Machine-learning estimates, not calculations

NbSi2(10-10)/Sn(100) stack; ML-predicted r²SCAN+rVV10; interface separation energy 2.1 J/m²